Calculated results with some random noise added

When the Hf-Mg pair (Hf_Ga–Mg_Ga) in β-gallium oxide is calculated with approximate HSE06, the transition level above valence band (+1/0) is 0.21 eV.
When the S-Sn pair (S_C–Sn_C) in carbon (C) (Fd-3m) is calculated with approximate HSE06, the binding energy (positive if they attract) (S_C(+2) + Sn_C(0) → S_C–Sn_C(+2)) is -0.97 eV.
We ran approximate HSE06 on the F-vacancy pair (F_C–V_Si) in 4H-silicon carbide (remark: v_Si can rearrange into a lower defect) and found that its binding energy (positive if they attract) (F_C(+2) + v_Si(0) → F_C–v_Si(+2)) is 4.34 eV.
We ran approximate HSE06 on the C-vacancy pair (C_Si–V_O) in alpha-quartz silica (P3221) (remark: C_Si–v_O(0) may not be converged; C_Si–v_O(0) has rearranged away from the named sites) and found that its binding energy (positive if they attract) (between neutral defects) is 0.33 eV.
When Y on Hf's site next to interstitial Cu in monoclinic HfO2 (P21/c) is calculated with approximate HSE06, the binding energy (positive if they attract) (Fermi level at the conduction band's bottom) is 0.33 eV.
When the Hf-O pair (Hf_Zr–O_i) in baddeleyite (zirconia) is calculated with approximate HSE06, the binding energy (positive if they attract) (Hf_Zr(0) + O_i(0) → Hf_Zr–O_i(0)) is 0.17 eV.
When As on N's site next to interstitial Li in wurtzite GaN (P63mc) is calculated with approximate HSE06, the transition level above valence band (+2/+1) is -0.44 eV.
When C on Si's site next to Ge on Si's site in diamond cubic Si (Fd-3m) is calculated with approximate HSE06, the binding energy (positive if they attract) (C_Si(0) + Ge_Si(0) → C_Si–Ge_Si(0)) is -0.1 eV.
We ran approximate HSE06 on the O-Si pair (O_As–Si_Ga) in cubic gallium arsenide (remark: O_As–Si_Ga(-2) has rearranged away from the named sites; the host may rearrange around O_As(-1)) and found that its binding energy (positive if they attract) (O_As(-1) + Si_Ga(+1) + 2 e⁻ → O_As–Si_Ga(-2)) is 0.92 eV.
We ran approximate HSE06 on the P-vacancy pair (P_Ge–V_Ge) in quartz-type germanium dioxide (remark: the host may rearrange around P_Ge–v_Ge(+1); the host may rearrange around P_Ge–v_Ge(0); P_Ge–v_Ge can rearrange into a lower defect) and found that its transition level above valence band (+1/0) is 2.34 eV.
We ran approximate HSE06 on Al on Zr's site next to Sc on Hf's site in HfZrO4 (Pc) (an ordered alloy) (remark: Al_Zr–Sc_Hf can rearrange into a lower defect) and found that its binding energy (positive if they attract) (Fermi level at mid-gap) is -0.14 eV.
When the P-P pair (P_Si–P_Si) in zincblende Si0.5Ge0.5 (chemically ordered alloy) is calculated with approximate HSE06 (remark: P_Si–P_Si(0) can rearrange into a lower defect; P_Si–P_Si can rearrange into a lower defect; at or just beyond a band edge in HSE06), the transition level above valence band (+1/0) is 0.96 eV.
When vacancy-assisted diffusion of substitutional Zn on Al sites in aluminum (Al) (Fm-3m) (fcc) is calculated with approximate r2SCAN, the migration barrier (in all three dimensions) is 0.83 eV.
When the N-Si pair (N_P–Si_In) in zincblende indium phosphide (F-43m) is calculated with approximate HSE06 (remark: at or just beyond a band edge in HSE06), the transition level below conduction band (+1/0) is 0.09 eV.
We ran approximate HSE06 on the Li-vacancy pair (Li_Zn–V_Ga) in IGZO (InGaZnO4) (P2/m) (chemically ordered alloy) (remark: the host may rearrange around Li_Zn–v_Ga(+1); Li_Zn–v_Ga can rearrange into a lower defect; the host may rearrange around v_Ga(0); v_Ga can rearrange into a lower defect) and found that its binding energy (positive if they attract) (Li_Zn(+1) + v_Ga(0) → Li_Zn–v_Ga(+1)) is 1.96 eV.
We ran approximate HSE06 on the B-F pair (B_Be–F_O) in wurtzite beryllium oxide (P63mc) (remark: B_Be–F_O(-3) can rearrange into a lower defect; B_Be–F_O can rearrange into a lower defect) and found that its binding energy (positive if they attract) (B_Be(-2) + F_O(-1) → B_Be–F_O(-3)) is 3.08 eV.
When the Be-N pair (Be_B–N_B) in h-boron nitride (P63/mmc) is calculated with approximate HSE06, the binding energy (positive if they attract) (between neutral defects) is 2.68 eV.
We ran approximate HSE06 on C on As's site next to C on As's site in cubic BAs (F-43m) and found that its binding energy (positive if they attract) (C_As(-1) + C_As(-1) → C_As–C_As(-2)) is -0.95 eV.
When the Te-Te pair (Te_P–Te_P) in 3C-gallium phosphide is calculated with approximate HSE06 (remark: the host may rearrange around Te_P–Te_P(0)), the binding energy (positive if they attract) (between neutral defects) is -0.09 eV.
We ran approximate HSE06 on the Sc-vacancy pair (Sc_Ce–V_O) in ceria (CeO2) (Fm-3m) and found that its transition level below conduction band (+2/+1) is 2.61 eV.
When K hopping between interstitial positions in alumina (Al2O3) (C2/m) (θ-phase, q=+1) is calculated with approximate r2SCAN, the migration barrier (along [0 1 0]) is 0.89 eV.
When the F-H pair (F_i–H_i) in bixbyite indium oxide (Ia-3) is calculated with approximate HSE06 (remark: F_i can rearrange into a lower defect), the binding energy (positive if they attract) (F_i(-1) + H_i(+1) → F_i–H_i(0)) is 0.58 eV.
When the Si-H pair (Si_N–H_i) in β-silicon nitride (P63/m) is calculated with approximate HSE06, the binding energy (positive if they attract) (between neutral defects) is 3.15 eV.
We ran approximate HSE06 on N hopping between interstitial positions in hafnium silicate (HfSiO4) (I41/amd) (zircon-type, q=+3) and found that its migration barrier (in all three dimensions) is 2.57 eV.
We ran approximate r2SCAN on Ti migration by the vacancy mechanism in TaN (P-6m2) (WC-type, on Ta's site, paired with a vacancy of Ta) and found that its migration barrier (within the (0 0 1) plane) is 3.88 eV.
When the vacancy-vacancy pair (V_O–V_O) in wurtzite zinc oxide (P63mc) is calculated with approximate HSE06, the binding energy (positive if they attract) (v_O(0) + v_O(+2) → v_O–v_O(+2)) is 0.25 eV.
We ran approximate HSE06 on Ag hopping between interstitial positions in zinc sulfide (ZnS) (F-43m) (zinc-blende, q=+1) and found that its migration barrier (in all three dimensions) is 0.66 eV.
When the B-B pair (B_Al–B_Al) in wurtzite aluminum nitride is calculated with approximate HSE06, the binding energy (positive if they attract) (between neutral defects) is 0.57 eV.
When vacancy-assisted diffusion of substitutional Cd on Zn sites in zinc selenide (ZnSe) (F-43m) (zinc-blende, q=-2) is calculated with approximate r2SCAN, the migration barrier (in all three dimensions) is 1.67 eV.
We ran approximate HSE06 on the Ga-N pair (Ga_Mg–N_O) in magnesium oxide (MgO) (Fm-3m) and found that its binding energy (positive if they attract) (between neutral defects) is 4.82 eV.
When vacancy-assisted diffusion of substitutional Ta on Co sites in cobalt (Co) (P63/mmc) (hcp) is calculated with approximate r2SCAN, the migration barrier (in all three dimensions) is 1.06 eV.
We ran approximate r2SCAN on Hf hopping between interstitial positions in titanium dioxide (TiO2) (I41/amd) (anatase, q=+4) and found that its migration barrier (in all three dimensions) is 1.92 eV.